Estimates, from a fitted model

For each compound: ML-estimated atomic volume Ω [Å³]; ML-estimated ΔH_f [eV/atom]; ML-estimated thermal conductivity κ [W m⁻¹ K⁻¹]; ML-estimated highest optical mode frequency [cm^-1]; ML-estimated Young's modulus [GPa]
MgAl2 intermetallic 18.7, -0.04, 149, 293, 71
Ca3SbP 28, -1.25, 2.03, 270, 73
B4ScIr 9.4, -0.70, 18.7, 939, 390
YbNiMo2O8 13.2, -2.34, 3.23, 922, 120
ZnSnH24C3.6O2.4Se12N6 14.5, -0.32, 1.20, 3192, 16
MgCrH2O5 10.9, -1.79, 3.19, 2328, 68
La2Mg2SbAsO2 21, -2.18, 3.12, 428, 100
RbLaS2O8 (P-1) 13.9, -2.38, 2.22, 1195, 64
monoclinic H14C5Br2N2Cl4 (P21) 12.8, -0.32, 1.24, 3147, 13
Ba3Dy2(SbS4)4 26, -1.19, 0.73, 401, 45
GaBr5O14 15.2, -0.22, 1.88, 910, 38
TiP3Rh5 13.5, -0.87, 3.81, 448, 210
LiH2ClO5 10.1, -0.82, 1.44, 2891, 35
zirconium titanium sulfide (ZrTi2S6) 20, -1.53, 4.32, 366, 65
rubidium nickel oxide (Rb3Ni2O4) 18.6, -1.36, 1.87, 708, 40
InAgCl4O12 15.4, -0.26, 1.27, 1149, 27
RbZnPO3F3 14.4, -2.67, 1.34, 1135, 57
magnesium silver zirconium selenide (Mg2Ag2ZrSe5) 22, -1.07, 0.63, 268, 61
La2TlH2C6S4Cl4 20, -0.80, 1.15, 2384, 28
triclinic Rb0.92Cs0.08Te3O3Cl9H4 (P-1) 22, -0.94, 0.59, 1584, 16
Mg0.3Ga1.7O3 10.8, -2.39, 8.3, 772, 200
Cs2AuCl5O15 17.1, -0.41, 1.11, 1126, 18
CdH6Na4S4O2 16.4, -0.94, 1.68, 2441, 24
Hf5AlGe3 (P63/mcm) 18.5, -0.73, 10.0, 340, 210
Rb2ZrP3Pt9 18.3, -0.65, 8.5, 376, 130
mercury phosphide (HgP4) 21, -0.03, 2.58, 499, 65
Ba3Bi2B4O12 14.4, -2.57, 1.59, 1261, 71
praseodymium tantalum oxide (PrTaO4) 13.4, -3.52, 2.54, 816, 180
tetragonal Rb4GeTe3 (I4/mcm) 42, -0.92, 0.66, 184, 17
CdRb10C3SeCl2O2 (Pna21) 31, -1.09, 0.64, 999, 19
MgSeO2 13.8, -1.83, 4.62, 733, 90
KNa3Eu2MnO6 14.7, -2.41, 2.61, 611, 90